Learned estimates of DFT results for possibly hypothetical materials (not simulated directly)

Im-3m Ta(111) on C2/c Cu6Sn5(001) was studied in ML-r2SCAN+rVV10 (remark: this method failed a lab check), where its work of interfacial separation equals 3.64 J/m^2.

Within ML-r2SCAN+rVV10, an Im-3m Ta(111)/Pnma GeS(100) stack (remark: this method failed a lab check) is found to have a work of interfacial separation of 3.18 J/m^2.

Within ML-r2SCAN+rVV10, a P4_2/mnm Bi2MgO6(110)/Imma Ca3GeO(121) stack (remark: this method failed a lab check) is found to have a work of interfacial separation of 3.91 J/m^2.

a P-3m1 Co2AlSi2(0001)/I4_1/amd ScVO4(100) stack was studied in ML-r2SCAN+rVV10 (remark: this method failed a lab check), where its work of interfacial separation equals 0.97 J/m^2.

a P6_3/mmc Zr2InN(0001)/P4mm PbTiO3(210) stack was studied in ML-r2SCAN+rVV10 (remark: this method failed a lab check), where its work of interfacial separation equals 3.18 J/m^2.

Within ML-r2SCAN+rVV10, a P6_3/mmc Ta4AlC3(0001)/P2_1/c Ba3As14(010) stack (remark: this method failed a lab check) is found to have a work of interfacial separation of 2.67 J/m^2.

Within ML-r2SCAN+rVV10, a P6_322 Ni3N(11-21)/4H SiC(10-10) stack (remark: this method failed a lab check) is found to have a work of interfacial separation of 3.52 J/m^2.

a Fm-3m ThSe(100)/Cmcm YGe3(001) stack was studied in ML-r2SCAN+rVV10 (remark: this method failed a lab check), where its work of interfacial separation equals 1.50 J/m^2.

Within ML-r2SCAN+rVV10, a F-43m BeS(111)A/P6_3/mmc Al5C3N(0001) stack, lattice match 2 (remark: this method failed a lab check) is found to have a work of interfacial separation of 1.19 J/m^2.

a Pnma BiCuS2(001)/P6_3/mmc Mg(0001) stack, lattice match 3 was studied in ML-r2SCAN+rVV10 (remark: this method failed a lab check), where its work of interfacial separation equals 1.24 J/m^2.

Within ML-r2SCAN+rVV10, Cmcm V2B3(010) on R-3m KLuS2(0001) (remark: this method failed a lab check) is found to have a work of interfacial separation of 0.33 J/m^2.

P63/m LaBr3(10-10) on C2/m Ga2O3(100) was studied in ML-r2SCAN+rVV10 (remark: this method failed a lab check), where its work of interfacial separation equals 0.17 J/m^2.